ML-r2SCAN+rVV10 with HSE06 band edges gives a substitutional indium impurity at the zinc site ($\mathrm{In_{Zn}}$) in ordered Mg$_{0.5}$Zn$_{0.5}$Te (I$\bar{4}$2d) (remark: further charges may be stable) a transition level above valence band (0/-1) of 2.2 eV. ML-r2SCAN with HSE06 band edges predicts that Pt on Ti's site in CaTi2O5 (Pbam) (remark: further charges may be stable) has a transition level above valence band (0/-1) of 3.3 eV. ML-DD-RSH-CAM predicts that a substitutional aluminum impurity at the silicon site ($\mathrm{Al_{Si}}$) in orthorhombic Ru$_2$Si$_3$ (remark: further charges may be stable) has a transition level above valence band (0/-1) of 0.0 eV. ML-r2SCAN with HSE06 band edges predicts that a substitutional chlorine impurity at the oxygen site ($\mathrm{Cl_{O}}$) in AlTaO$_4$ (Pbcn) (remark: further charges may be stable) has a transition level above valence band (0/-1) of 4.8 eV. ML-DFT-HSE06 gives silicon-site niobium in BaHfSi3O9 (P-6c2) (remark: further charges may be stable) a transition level above valence band (0/-1) of 5.3 eV. ML-r2SCAN with HSE06 band edges predicts that a substitutional nickel impurity at the scandium site ($\mathrm{Ni_{Sc}}$) in ordered Sc$_2$Se$_{0.5}$S$_{2.5}$ (C2/m) (remark: further charges may be stable) has a transition level above valence band (0/-1) of 0.6 eV. ML-DD-RSH-CAM gives a substitutional aluminum impurity at the germanium site ($\mathrm{Al_{Ge}}$) in chalcopyrite MgGeP$_2$ (remark: further charges may be stable) a transition level above valence band (0/-1) of 0.1 eV. ML-DFT-HSE06 predicts that a sulfur-on-cadmium antisite defect ($\mathrm{S_{Cd}}$) in CdGa$_{20}$P$_{20}$S (P3) (remark: further charges may be stable) has a transition level above valence band (0/-1) of 1.4 eV.